Estimated by a model fitted to DFT

Calculations on Mg(i) carrying total charge 0 in monoclinic HfO2 with ML-predicted r2SCAN yield a migration energy of 2.32 eV.